These calculated values have been blurred a little, so none is exact

The first-neighbour pair formed by a vacancy left by a missing O atom and the F_O substitutional defect in monoclinic HfO2 was studied in approximate HSE06, where its defect-pair binding energy for F_O(0) + v_O(-2) → F_O–v_O(-2) equals 0.48 eV.

Within approximate HSE06, the Cl_C-Sc_Si pair in 4H-SiC is found to have a transition level below conduction band (+1/0) of 0.59 eV.